Ti11Si5 [I422]
functional: ML-r2SCAN
DOS-weighted average phonon frequency ωav: 257 cm-1

B₂GeMgO₆ [R3̄, no. 148]
functional: ML-r2SCAN
DOS-weighted average phonon frequency ωav: 583 cm-1

yttrium silver gallium selenide Y₂AgGaSe₅ [Cmc2₁, no. 36]
functional: ML-r²SCAN+rVV10
DOS-weighted average phonon frequency ωav: 134 cm-1

Li2NbGa3F15 [Cm]
functional: ML-r2SCAN
DOS-weighted average phonon frequency ωav: 304 cm-1

Y₂Pd₂Nb intermetallic [P4/mbm, no. 127]
functional: ML-r2SCAN
DOS-weighted average phonon frequency ωav: 121 cm-1

Cs6Sn6Ge3O19 [P21/c]
functional: ML-r2SCAN
DOS-weighted average phonon frequency ωav: 301 cm-1

AlAuP₃Si [Cm, no. 8]
functional: ML-r2SCAN
DOS-weighted average phonon frequency ωav: 272 cm-1

Hg₃K₂S₈Si₂ [P1̄, no. 2]
functional: ML-r²SCAN+rVV10
DOS-weighted average phonon frequency ωav: 208 cm-1

CuO₈P₂Ra₂ [C2/m, no. 12]
functional: ML-r2SCAN
DOS-weighted average phonon frequency ωav: 426 cm-1

Gd2TaTiCd4SiO13 [P212121]
functional: ML-r²SCAN+U
DOS-weighted average phonon frequency ωav: 335 cm-1

CaGeSb₂ [I4̄2d, no. 122]
functional: ML-r²SCAN+rVV10
DOS-weighted average phonon frequency ωav: 126 cm-1

brownmillerite C2A
functional: ML-r²SCAN+U
DOS-weighted average phonon frequency ωav: 402 cm-1

Ca₅Pd₆Rh₆Ru₄Sc₄ [I4/mmm, no. 139]
functional: ML-r2SCAN
DOS-weighted average phonon frequency ωav: 154 cm-1

BiCs₃O₈P₂ [P3̄m1, no. 164]
functional: ML-r2SCAN
DOS-weighted average phonon frequency ωav: 363 cm-1

Zn2Ge3O8 [P212121]
functional: ML-r2SCAN
DOS-weighted average phonon frequency ωav: 403 cm-1

Co₃FeAl₂ intermetallic [P4/mmm, no. 123]
functional: ML-r2SCAN
DOS-weighted average phonon frequency ωav: 264 cm-1

Ag₃SbSe₄ [Pmn2₁, no. 31]
functional: ML-r²SCAN+rVV10
DOS-weighted average phonon frequency ωav: 113 cm-1

chromium gallium carbide [C2/m, no. 12]
functional: ML-r2SCAN
DOS-weighted average phonon frequency ωav: 313 cm-1

Ca2Ti3Ga9 [Cmcm]
functional: ML-r2SCAN
DOS-weighted average phonon frequency ωav: 168 cm-1

Zr₂RuPdBi₂ intermetallic [I4̄2d, no. 122]
functional: ML-r2SCAN
DOS-weighted average phonon frequency ωav: 143 cm-1

CaFeO3 [R-3]
functional: ML-r²SCAN+U
DOS-weighted average phonon frequency ωav: 338 cm-1

Ti10Ga6N [P-31m]
functional: ML-r2SCAN
DOS-weighted average phonon frequency ωav: 219 cm-1

molybdenum nickel nitride MoNiN₂ [P6₃/mmc, no. 194]
functional: ML-r2SCAN
DOS-weighted average phonon frequency ωav: 399 cm-1

RbBa6Tc4O2 [I4/m]
functional: ML-r2SCAN
DOS-weighted average phonon frequency ωav: 126 cm-1

BaPd₃ intermetallic [Pm3̄m, no. 221]
functional: ML-r2SCAN
DOS-weighted average phonon frequency ωav: 100 cm-1

Ba2SrCaTe4 [P2/m]
functional: ML-r²SCAN+rVV10
DOS-weighted average phonon frequency ωav: 95 cm-1

MgSbPO6 [P3]
functional: ML-r2SCAN
DOS-weighted average phonon frequency ωav: 480 cm-1

CdH₃KN₂ [Pnma, no. 62]
functional: ML-r2SCAN
DOS-weighted average phonon frequency ωav: 832 cm-1

germanium(II) sulfide [P2/c, no. 13]
functional: ML-r²SCAN+rVV10
DOS-weighted average phonon frequency ωav: 179 cm-1

indium cobalt nickel sulfide In₄Co₃Ni₂S₁₂ [P3̄m1, no. 164]
functional: ML-r2SCAN
DOS-weighted average phonon frequency ωav: 222 cm-1

BTON [P4mm, no. 99]
functional: ML-r2SCAN
DOS-weighted average phonon frequency ωav: 316 cm-1

dysprosium rhenium oxide Dy₂Re₂O₇ [Fd3̄m, no. 227]
functional: ML-r2SCAN
DOS-weighted average phonon frequency ωav: 346 cm-1